{"compound": "O5Ni2Ga5", "space_group": "Immm", "method": "ML-r²SCAN", "DOS at EF [per eV per atom]": 0.149}
{"compound": "Ba2W3Au6", "space_group": "P-62m", "method": "ML-r²SCAN", "DOS at EF [per eV per atom]": 0.502}
{"compound": "CaLa2Ag2Ga7", "space_group": "R-3m", "method": "ML-r²SCAN", "DOS at EF [per eV per atom]": 0.372}
{"compound": "Ta4Ru5In", "space_group": "P4/mmm", "method": "ML-r²SCAN", "DOS at EF [per eV per atom]": 0.702}
{"compound": "SrMg3Ga2", "space_group": "C2/m", "method": "ML-r²SCAN", "DOS at EF [per eV per atom]": 0.389}
{"compound": "LaPt2Al5", "space_group": "Immm", "method": "ML-r²SCAN", "DOS at EF [per eV per atom]": 0.275}
{"compound": "BaAg2Cu2", "space_group": "I4/mmm", "method": "ML-r²SCAN", "DOS at EF [per eV per atom]": 0.318}
{"compound": "Ba2Mn5Si4", "space_group": "C2/m", "method": "ML-r²SCAN", "DOS at EF [per eV per atom]": 0.378}
{"compound": "LaCu5Ga7", "space_group": "Imm2", "method": "ML-r²SCAN", "DOS at EF [per eV per atom]": 0.257}
{"compound": "Zr4Sn8Mo9As2", "space_group": "Cmm2", "method": "ML-r²SCAN", "DOS at EF [per eV per atom]": 0.497}
{"compound": "RhSnGa3", "space_group": "Immm", "method": "ML-r²SCAN", "DOS at EF [per eV per atom]": 0.364}
{"compound": "Tb2Fe21Ni5C12", "space_group": "Pmmm", "method": "ML-r²SCAN", "DOS at EF [per eV per atom]": 0.504}
{"compound": "Sr2YV3O7", "space_group": "Pmmm", "method": "ML-r²SCAN", "DOS at EF [per eV per atom]": 0.157}
{"compound": "hexagonal pentatitanium trisilicide", "method": "ML-r²SCAN", "DOS at EF [per eV per atom]": 0.510}
{"compound": "Mn4In2Si3", "space_group": "P-1", "method": "ML-r²SCAN", "DOS at EF [per eV per atom]": 0.431}
{"compound": "Rh5Co", "space_group": "P-4b2", "method": "ML-r²SCAN", "DOS at EF [per eV per atom]": 1.25}